Estimates, from a fitted model

For each compound: ML-estimated bandgap [electron volts]; ML-estimated formation enthalpy [eV/atom]; ML-estimated volume per atom [Å³]; ML-estimated thermal conductivity [W/(m K)]
hexagonal NdO₃Tl (space group P6₃cm) | 2.42 -2.31 15.33 3.4
Ba₂GeTe₄ | 1.07 -1.20 37.1 0.70
La₂Nd₂O₁₂Ti₃ | 3.79 -3.64 12.65 1.5
HfS₁.₆O₀.₄ | 2.42 -2.18 19.33 4.0
NaLu₀.₂₅Sc₀.₇₅Se₂ | 2.44 -1.78 23.2 2.2
As₂GeSe₈Sr₃ | 1.38 -1.08 27.1 0.58
Mo₆O₁₂Pb | 0.82 -1.93 11.70 3.7
SrMo₀.₉₅W₀.₀₅O₄ | 4.41 -2.68 14.49 3.4
K₉N₁₁Sn₆ | 1.66 -0.19 18.74 4.4
CdO0.87F0.13 | 2.70 -1.38 13.53 4.0
B₁₆Cd₃Li₂O₂₈ | 5.56 -2.53 9.59 4.5
Co₂.₉₈Ni₀.₀₂O₄ | 1.56 -1.36 9.43 11
cubic P₂Pb₃Se₈ (space group P2₁3) | 1.63 -0.35 26.7 0.62
CdCsGdS₃ | 3.51 -1.67 28.3 1.0
V₁.₈As₀.₂Zn₃O₈ | 2.99 -2.10 11.95 2.3
orthorhombic LiSrV₀.₉Ta₀.₁O₄ (space group Cmcm) | 3.53 -2.85 13.41 2.4
K₂O₁₅S₄Tl₂V₂ | 2.52 -1.82 15.05 1.4
InAs₀.₈₂Sb₀.₁₈ | 0.23 -0.25 29.0 7.6
HgS₀.₈₅Se₀.₁₅ | 1.06 -0.24 25.0 0.62
AgCs₂Se₄V | 1.41 -0.94 33.6 0.56
K₂Ni₃Se₄ | 0.84 -0.71 23.1 1.9
Ag₃Ba₂CuTe₅ | 0.63 -0.82 29.3 0.71
Ag₂S₄SnSr | 1.59 -0.86 23.6 0.63
CdGd₆Ge₃H₂O₁₇ | 5.02 -2.84 12.75 2.1